Surrogate-model predictions

Q: What does surrogate r²SCAN+rVV10 give for a film of P6₃/mmc Ta₄AlC₃ (0001) on C2/m Ga₄GeO₈ (201) (remark: this method failed a lab check: work of separation)?
A: The work of separation is 3.2 J/m².

Q: What does surrogate r²SCAN+rVV10 give for a film of Fd3̄m LaRu₂ (100) on Pmc2₁ AlInN₂ (010) [wurtzite (10-10)] (remark: this method failed a lab check: work of separation)?
A: The work of separation is 2.9 J/m².

Q: What does surrogate r²SCAN+rVV10 give for a film of Fm3̄m VN (100) on P6₃/mmc Sr (101̄1)?
A: The work of separation is 1.2 J/m².

Task: estimate the surrogate r²SCAN+rVV10 result for Pnnm RuAs2(101) on F-43m ScNiBi(100).
Answer: work of separation 2.5 J/m²

Q: What does surrogate r²SCAN+rVV10 give for a film of Pnma PdGe (011) on Cmc2₁ BaZnF₄ (110) (remark: this method failed a lab check: work of separation)?
A: The work of separation is 0.6 J/m².

Task: estimate the surrogate r²SCAN+rVV10 result for Pbcn AlTaO4(010) on R-3m KNdTe2(10-14).
Answer: work of separation 1.1 J/m²

Task: estimate the surrogate r²SCAN+rVV10 result for CuZn(110) on KTaO3(110) (cubic perovskite structure) (remark: this method failed a lab check: a work of adhesion's change between two substrates).
Answer: work of separation 0.7 J/m²

Q: What does surrogate r²SCAN+rVV10 give for a film of P6₃/mcm Sc₅Ge₃ (101̄0) on P6̄m2 WC (101̄0)?
A: The work of separation is 3.6 J/m².

Task: estimate the surrogate r²SCAN+rVV10 result for a film of Fm3̄m Mg₂Ge (110) on I4̄2d ZnGeP₂ (110).
Answer: work of separation 1.5 J/m²

Task: estimate the surrogate r²SCAN+rVV10 result for a film of I4̄2d CdSnP₂ (110) on P4̄m2 HgCdTe₂ (100) [zincblende (110)].
Answer: work of separation 0.5 J/m²

Task: estimate the surrogate r²SCAN+rVV10 result for a film of Pm3̄m LaPb₃ (110) on Ia3̄ Sc₂O₃ (110) (remark: this method failed a lab check: work of separation).
Answer: work of separation 1.3 J/m²

Q: What does surrogate r²SCAN+rVV10 give for Fm-3m Ag(111) on Pnnm OsSb2(010) (remark: this method failed a lab check: work of separation)?
A: The work of separation is 1.3 J/m².